# Approximate values from a learned model for materials that may not exist

ML-r²SCAN run on stack with a mixed oxide of strontium (75%) and magnesium (25%) between amorphous SiO₂ and amorphous HfO₂ (remark: a learned potential made the glass; this method failed a lab check; the HfO2 is largely crystalline) finished: shift in threshold voltage = -1.01 V